Estimated by a model fitted to DFT

- trirutile MgSb2O6(100) deposited on cubic RbF(100): estimated r²SCAN+rVV10 work of separation 0.3 J/m²
- Pnma LaBO3(101) on F-43m GaN(110): estimated r²SCAN+rVV10 work of separation 1.1 J/m²
- tetragonal ZnF2(100) deposited on perovskite NdScO3(100): estimated r²SCAN+rVV10 work of separation 2 J/m²
- hexagonal Mg(0001) deposited on fcc Pb(100): estimated r²SCAN+rVV10 work of separation 1 J/m²